Estimated by a model fitted to DFT

Compound  Space group  Case  Functional  Migration barrier [eV]
As$_2$GaIn  No. 115  migration of the W interstitial, ordered zinc-blende, +3 charge state  ML-r2SCAN meta-GGA  1.36
GaInO$_4$Zn  No. 10  migration of the Co interstitial, ordered crystalline, +1 charge state  surrogate r2SCAN meta-GGA  0.43
BeO  No. 186  migration of the Ta interstitial, wurtzite, +2 charge state  surrogate r2SCAN meta-GGA  1.76
GaN  -  migration of the Ti interstitial, +4 charge state  surrogate HSE06 hybrid DFT  1.83
SiC  P63mc  Co migration by the vacancy mechanism, 4H, on Si's site, paired with a vacancy of Si, charge -1  surrogate HSE06 hybrid DFT  3.93
O$_3$Y$_2$  No. 206  migration of the P interstitial, bixbyite, +1 charge state  ML-r2SCAN meta-GGA  1.41
AsGa  -  migration of the O interstitial, -2 charge state  ML-HSE06 hybrid DFT  1.77
In$_2$O$_3$  No. 206  migration of the Mo interstitial, bixbyite, +4 charge state  surrogate r2SCAN meta-GGA  1.73